{"formula": "La2Pd4GaBi3", "sg": "No. 115", "xc": "ML-r2SCAN", "interband part of Im ε(ω) at a photon energy of 1.5 eV": 16.8}
{"formula": "PrAg4Ge12", "sg": "No. 204", "xc": "ML-r2SCAN", "interband part of Im ε(ω) at a photon energy of 1.5 eV": 40.3}
{"formula": "Al5PdIn2", "sg": "No. 139", "xc": "ML-r2SCAN", "interband part of Im ε(ω) at a photon energy of 1.5 eV": 42.1}
{"formula": "La3Al2InAg12", "sg": "No. 8", "xc": "ML-r2SCAN", "interband part of Im ε(ω) at a photon energy of 1.5 eV": 23.2}
{"formula": "YTiP2", "sg": "No. 35", "xc": "ML-r2SCAN", "interband part of Im ε(ω) at a photon energy of 1.5 eV": 14.0}
{"formula": "Ag4MgSn2", "sg": "No. 71", "xc": "ML-r2SCAN", "interband part of Im ε(ω) at a photon energy of 1.5 eV": 23.5}
{"formula": "Ba4Na3Mg2Ag3Bi8", "sg": "Amm2", "xc": "ML-r²SCAN+rVV10", "interband part of Im ε(ω) at a photon energy of 1.5 eV": 6.6}
{"formula": "Y6NiZn2", "sg": "No. 189", "xc": "ML-r2SCAN", "interband part of Im ε(ω) at a photon energy of 1.5 eV": 19.6}
{"formula": "U2N3", "sg": "No. 8", "xc": "ML-r2SCAN", "interband part of Im ε(ω) at a photon energy of 1.5 eV": 8.0}
{"formula": "Ag3Au4Y", "sg": "No. 123", "xc": "ML-r2SCAN", "interband part of Im ε(ω) at a photon energy of 1.5 eV": 18.5}
{"formula": "Pt4CuZn3", "sg": "No. 139", "xc": "ML-r2SCAN", "interband part of Im ε(ω) at a photon energy of 1.5 eV": 17.4}
{"formula": "Y4Si2Ag3Pd5Ru", "sg": "No. 9", "xc": "ML-r2SCAN", "interband part of Im ε(ω) at a photon energy of 1.5 eV": 22.4}
{"formula": "CoRh4Ir4", "sg": "No. 139", "xc": "ML-r2SCAN", "interband part of Im ε(ω) at a photon energy of 1.5 eV": 58.3}
{"formula": "PtSrZn", "sg": "No. 107", "xc": "ML-r2SCAN", "interband part of Im ε(ω) at a photon energy of 1.5 eV": 17.8}
{"formula": "BaPdGaSn", "sg": "No. 38", "xc": "ML-r2SCAN", "interband part of Im ε(ω) at a photon energy of 1.5 eV": 16.0}
{"formula": "Ta6MnFe17Ga8", "sg": "No. 71", "xc": "ML-r2SCAN", "interband part of Im ε(ω) at a photon energy of 1.5 eV": 26.2}
{"formula": "Y5AuO4", "sg": "No. 87", "xc": "ML-r²SCAN+rVV10", "interband part of Im ε(ω) at a photon energy of 1.5 eV": 17.1}
{"formula": "LaSe2Cu3", "sg": "P6/mmm", "xc": "ML-r2SCAN", "interband part of Im ε(ω) at a photon energy of 1.5 eV": 10.3}
{"formula": "In2IrRhAu2", "sg": "No. 55", "xc": "ML-r2SCAN", "interband part of Im ε(ω) at a photon energy of 1.5 eV": 24.7}
{"formula": "YMgAl2", "sg": "No. 65", "xc": "ML-r2SCAN", "interband part of Im ε(ω) at a photon energy of 1.5 eV": 26.6}
{"formula": "Hf4Mo2S3P3", "sg": "No. 15", "xc": "ML-r2SCAN", "interband part of Im ε(ω) at a photon energy of 1.5 eV": 20.1}
{"formula": "CaRuIrB2", "sg": "No. 119", "xc": "ML-r2SCAN", "interband part of Im ε(ω) at a photon energy of 1.5 eV": 7.1}
{"formula": "LaYCuGa", "sg": "No. 216", "xc": "ML-r2SCAN", "interband part of Im ε(ω) at a photon energy of 1.5 eV": 21.5}
{"formula": "La2Co3AuSi4", "sg": "No. 115", "xc": "ML-r2SCAN", "interband part of Im ε(ω) at a photon energy of 1.5 eV": 18.7}
{"formula": "BeNi6MoAu", "sg": "I4mm", "xc": "ML-r2SCAN", "interband part of Im ε(ω) at a photon energy of 1.5 eV": 48.4}
{"formula": "SrMgGa4", "sg": "No. 71", "xc": "ML-r2SCAN", "interband part of Im ε(ω) at a photon energy of 1.5 eV": 25.4}
{"formula": "Yb5Si3O12S", "sg": "No. 176", "xc": "ML-r2SCAN", "interband part of Im ε(ω) at a photon energy of 1.5 eV": 0.431}
{"formula": "MnNi5P", "sg": "No. 123", "xc": "ML-r2SCAN", "interband part of Im ε(ω) at a photon energy of 1.5 eV": 34.7}
{"formula": "La3Pt2In9", "sg": "No. 71", "xc": "ML-r2SCAN", "interband part of Im ε(ω) at a photon energy of 1.5 eV": 29.8}
{"formula": "Pt6Cu5Al", "sg": "No. 65", "xc": "ML-r2SCAN", "interband part of Im ε(ω) at a photon energy of 1.5 eV": 20.9}
{"formula": "AuPtAgSb", "sg": "No. 216", "xc": "ML-r2SCAN", "interband part of Im ε(ω) at a photon energy of 1.5 eV": 24.6}
{"formula": "Sc4CoZn3", "sg": "Im-3m", "xc": "ML-r2SCAN", "interband part of Im ε(ω) at a photon energy of 1.5 eV": 14.2}